{"formula": "Pb2Pd3O14N2Se2", "sg": "Pna2_1", "xc": "ML-r²SCAN+rVV10", "atomisation energy per atom including spin-orbit effects [eV/atom]": 3.84}
{"formula": "Y3PdPt2InSn2", "sg": "Amm2", "xc": "ML-r²SCAN", "atomisation energy per atom including spin-orbit effects [eV/atom]": 4.98}
{"formula": "NbPdNiZn", "sg": "I-4m2", "xc": "ML-r²SCAN", "atomisation energy per atom including spin-orbit effects [eV/atom]": 4.40}
{"formula": "Ru4V3Si", "sg": "R-3m", "xc": "ML-r²SCAN", "atomisation energy per atom including spin-orbit effects [eV/atom]": 5.87}